rock-salt LiF (100) covered by bcc K (100) | ML-r²SCAN+rVV10 with HSE06 band edges (remark: this method failed a lab check) | Φ_Bn 3.81 eV
Ba6 Nb2 O11 (space group P1, No. 1), (11-1) surface, from the bulk band edges | ML-hybrid DFT (HSE06) | ionization potential (IP) 4.27 eV
MgTiSn(PO4)3 (space group R3c) | ML-hybrid DFT (HSE06) | predicted band gap E_g 2.48 eV
melt-quenched amorphous Cu67Ta25P8 | ML-DFT (r2SCAN) (remark: a learned potential made the glass; the modulus is about 15% above a fully relaxed glass's) | E-modulus 117 GPa